Surrogate-model predictions

Crystal	Symmetry	Case	Functional	Remark	Result
hexagonal La2O3	-	1NN complex of Co at an interstitial site with a single F atom replacing O	ML-estimated HSE06	-	neutral-state association energy 0.64 eV
bixbyite In2O3	-	nearest-neighbour configuration of W on the In sublattice and Ca at a site normally held by In	ML-HSE06	-	pair binding energy at total charge +2 1.35 eV
wurtzite GaN	-	complex of manganese substituting for gallium and interstitial chlorine	estimated HSE06	shallow levels aren't counted	0/-1 charge-state transition energy above the VBM 2.7 eV
3C-SiC	F$\bar{4}$3m, No. 216	beryllium at an interstitial site complexed with vanadium replacing silicon	ML-HSE06	-	complex binding energy for Fermi level at the conduction band minimum (> 0 is attractive) 1.72 eV
α-quartz SiO2	P3221	hydrogen atom at an interstitial site beside a niobium atom occupying a silicon site	ML-HSE06	shallow levels aren't counted	transition level above valence band (+1/0) 3.51 eV
diamond cubic Si	Fd-3m	interstitial Cr next to interstitial Fe	estimated HSE06	-	binding energy when E_F lies at the valence band's top 0.14 eV
ZrO2	P21/c	0 state of vacancy-assisted Se on O sites (with V_O), monoclinic	estimated r2SCAN	-	diffusion barrier 2.79 eV
zinc-blende SiGe	F-43m	Sc at a site normally held by Ge and one Cr atom in an interstitial position side by side, an ordered alloy	ML-HSE06	-	complex binding energy, Sc_Ge(-1) + Cr_i(+2) → Sc_Ge–Cr_i(+1) 1.14 eV
tetragonal SrTiO3	I4/mcm	single Cr interstitial as a nearest neighbour of the O vacancy	ML-predicted HSE06	-	defect-pair binding energy for v_O(+2) + Cr_i(+3) → v_O–Cr_i(+5) -0.03 eV
β-Ga2O3	-	Li_Ga-Cl_i complex	ML-estimated HSE06	-	energy lowering upon pairing, Li_Ga(-2) + Cl_i(+1) → Li_Ga–Cl_i(-1) 1.97 eV
diamond-cubic Ge	-	K at an interstitial site as a nearest neighbour of the Al-on-Ge substitution	ML-predicted HSE06	-	complex binding energy with E_F at the conduction band's bottom 0.41 eV
rutile SnO2	-	C atom at an interstitial site paired with an extra, interstitial Cl atom	ML-HSE06	-	binding energy (positive if they attract) (C_i(+4) + Cl_i(+1) → C_i–Cl_i(+5)) -0.98 eV
zinc-blende InP	-	vacancy of In next to interstitial O	ML-predicted HSE06	-	reaction energy gain for v_In(-3) + O_i(0) → v_In–O_i(-3) 0.22 eV
ZnO	P63mc	vanadium migration by the interstitial mechanism, wurtzite, charge +4	ML-r2SCAN	-	migration barrier 1.34 eV
Y2O3	Ia-3	As(i) with charge +1, bixbyite	surrogate HSE06	-	hopping barrier for long-range diffusion 1.12 eV
monoclinic HfO2	-	C occupying one O site with a single W atom replacing Hf as its nearest neighbour	ML-HSE06	-	complex binding energy, C_O(+3) + W_Hf(+1) → C_O–W_Hf(+4) 0.51 eV